| Compound | Space group | Theory | Hole mass [m₀] |
|---|---|---|---|
| AlBr₁₂GaK₂Pa₂ | Fmmm | ML-r2SCAN+U | 11.9 |
| Al₂O₆SnZn | C2/m | ML-r2SCAN+rVV10 | 2.30 |
| InGaSeS | R3m | ML-r2SCAN+rVV10 | 0.38 |
| CrO₄Sr | I4₁/amd | ML-DFT (r2SCAN) | 4.8 |
| Mn₂O₇Sr₃ | I4/mmm | ML-r2SCAN+U | 2.44 |
| As₂BaCa₂O₈ | R3̄ | ML-DFT (r2SCAN) | 6.4 |
| HgIn₃Li₃S₉Zn₂ | Cm | ML-DFT (r2SCAN) | 1.03 |
| C₁₀H₁₃Pb₃O₆ | P1 | ML-r2SCAN+rVV10 | 3.08 |
| AgO₆Se₂Sr | C2/c | ML-DFT (r2SCAN) | 10.7 |
| CdZn2S3 | Cmc21 | ML-DFT (r2SCAN) | 1.08 |
| Cs₂F₆InK | P2₁/c | ML-DFT (r2SCAN) | 18.7 |
| Mn10Ge5Se12O8 | C2/m | ML-DFT (r2SCAN) | 1.69 |
| Ta6Fe5Cu2S18O6 | P42/mnm | ML-hybrid DFT (HSE06) | 2.09 |
| Li6Ba8Mg2NF23 | I4/mmm | ML-DFT (r2SCAN) | 3.6 |
| Ge₂IrO₆ | Pbcn | ML-DFT (r2SCAN) | 3.6 |
| C₃CoN₃Sr₃ | P6₃/m | ML-DFT (r2SCAN) | 4.1 |
| CsHgPd₂Se₄ | R32 | ML-DFT (r2SCAN) | 2.39 |
| Er4B4O11F2 | C2/c | ML-DFT (r2SCAN) | 6.4 |
| Ca₂N₉O₃Y₆ | P4₂/mnm | ML-r2SCAN+U | 2.30 |
| AcClCuO₆ | P312 | ML-DFT (r2SCAN) | 10.6 |
| OPSbSr₄ | I4mm | ML-DFT (r2SCAN) | 0.55 |
| Cs₂Hg₃Te₄ | Ibam | ML-r2SCAN+rVV10 | 1.06 |
| Br₈Ir₂KW | P2/m | ML-r2SCAN+rVV10 | 3.3 |
| Br₄OTaTl | C2 | ML-r2SCAN+rVV10 | 0.99 |